Surrogate-model predictions

With estimated HSE06, we obtain for S on Si's site next to interstitial Cr in Si-I (remark: shallow levels aren't counted) a +1/0 level relative to the VBM of 0.97 eV.
Calculations on an extra Cu atom between lattice sites with P occupying one O site as its nearest neighbour in monoclinic HfO2 with ML-HSE06 (remark: shallow levels aren't counted) yield a distance of the +1/0 level below the conduction band of 3.11 eV.